Task: estimate the ML-r2SCAN result for non-crystalline S5Ta55W40 (remark: a learned potential made the glass; the modulus is about 15% above a fully relaxed glass's).
Answer: Young's modulus 173 GPa

Q: What does ML-r²SCAN with HSE06's shift give for amorphous Si42La37Al21 oxide (remark: a learned potential made the glass; this method failed a lab check)?
A: The estimated Tauc gap is 6.4 eV.

Task: estimate the ML-r²SCAN with HSE06's shift result for non-crystalline Ge0.7Al0.3O1.85 (remark: a learned potential made the glass; this method failed a lab check).
Answer: estimated Tauc gap 4.5 eV

Task: estimate the ML-r2SCAN result for CsTa(AsO4)2 (P-3m1).
Answer: estimated band gap 3.6 eV